Properties predicted by machine learning for known or invented materials (not calculations).

[ML-r²SCAN+rVV10] amorphous La₂O₃-SiO₂-TiO₂ (36.5 mol% SiO₂ and 4.8 mol% TiO₂, balance La₂O₃) (remark: a learned potential made the glass): density ρ = 5.6 g cm⁻³
[ML-HSE06 with spin-orbit coupling where it matters, over all directions] SbO(AsO₄) in #85, carriers: electrons: CBM effective mass = 0.4 m0
[ML-r²SCAN+rVV10 with HSE06 band edges] CuGaS₂(110) covered by InGaAs₂(100) [zincblende (110)], coincidence cell 2: band offset VBM(film) − VBM(substrate) = 0.6 eV
[ML-r²SCAN+rVV10] C₁₄H₁₃O₅P in #2: estimated energy band gap = 3.1 eV